Cu₂ReBr₆ (P2₁/c) was studied in ML-r2SCAN+rVV10, where its elastic modulus equals 25.7 GPa.
MoLa₂ (Pmn2₁) was studied in ML-r2SCAN+rVV10, where its elastic modulus equals 43.2 GPa.
Na₂Cd₃GeTe₃Se₃ (P1) was studied in ML-r²SCAN, where its elastic modulus equals 24.3 GPa.
Within ML-GGA-PBEsol, Y₃Cu₄Si₄ (F4̄3m) is found to have an elastic modulus of 170 GPa.